trigonal Sr<sub>4</sub>Ca<sub>3</sub>Cu<sub>9</sub>Sb<sub>2</sub>As<sub>6</sub> (P-3m1) by ML-r²SCAN -> reflectance (633 nm) 36.4 %